V$_\text{Pt}$[0] in Pt$_6$Sn$_5$ (space group P2$_1$/m, monoclinic) (Pt-rich) was studied in ML-r2SCAN meta-GGA, where its unrelaxed formation energy equals 1.16 eV.
Within ML-r2SCAN meta-GGA, a neutral Pt vacancy in Fe5CoPt2 (space group R-3m) (Pt-rich) is found to have a unrelaxed formation energy of 2.68 eV.